## Sc3ZnGa2 (P-3m1)
ML-r2SCAN meta-GGA results
ρ0λ along the best axis: 19.5 ×10⁻¹⁶ Ω m²

## tetragonal Cu9Co9S16 (P4122, #91)
ML-r2SCAN meta-GGA results
ρ0λ along the best axis: 41.7 ×10⁻¹⁶ Ω m²